Neural-network predictions for materials that may not exist

Calculations on amorphous ErLaO3 on monolayer MoS2 with ML-r²SCAN with hybrid band edges (remark: a learned potential made the glass; this method failed a lab check; 4f levels left out) yield a ΔEc (insulator relative to the semiconductor) of 3.61 eV. Calculations on Fe4BSb2 (I4/mcm, no. 140) with ML-r2SCAN yield a modulus of elasticity in shear of 43.7 GPa.